Estimates, from a fitted model

Columns: ML-estimated band gap [eV]; ML-estimated melting point [kelvin]
GeSe₀.₄S₀.₆ | 1.39 870
Sn2SbS1.85Se0.15I3 | 1.60 673
Br₅GdLi₂ | 4.82 819
KBiCl₄ (space group P2₁) | 3.53 658
Rb₂PdSe₁₀ | 1.47 698
EuAg₂SiSe₄ (space group Ama2) | 2.02 1157
Ge₀.₀₆Pb₀.₉Se₀.₉₄Te₀.₁ | 0.26 1193
CdCu₂GeSe₂.₁₆S₁.₈₄ | 1.66 1135
Ga₂Ni₀.₉₉Co₀.₀₁O₄ | 3.76 2009
Mn₀.₉₁Co₀.₀₉SnS₃ | 1.47 1135
Ba0.9Sr0.1Ag2SnSe4 (space group I222) | 1.38 1129
Cu₂BeGeS₃.₅₇Se₀.₄₃ | 2.34 1277
NaCeBiBS₅ | 1.63 1222
Sr₇Mg₂Mn₃As₈ | 1.05 1603
Pr1.94Dy0.06O3 | 4.14 2352
BaGa₂Te₄ | 1.41 1198
Zn₀.₈Cd₂.₂P₂ | 0.87 1100
Tl₃Ta₀.₇₅Nb₀.₂₅S₄ | 2.12 919
Sr3N0.368Se0.552O0.06P | 1.52 1657
SrVO | 0.95 2014
Al₃Pb₉.₄Fe₀.₆Br₃O₁₃ | 2.68 1160
K₄Mg(BaSe₃)₂ | 2.65 1230
BiSe₆AgI₂ | 1.30 747
CsB₃P₂S₁₀ | 3.46 786
AlAs0.19Sb0.81 | 1.59 1347
VFeBiO₅ | 1.64 1327
Mo₀.₉₅Fe₀.₀₅HI | 1.23 842
TaP₂Se₆ | 1.34 926
SrLi₂GeSe₄ | 2.54 1217
HgSb₂Se₄ | 1.05 765
Ca3.11Nd0.89Bi3 | 0.25 1628
YTlS₀.₆Se₁.₄ | 1.65 1497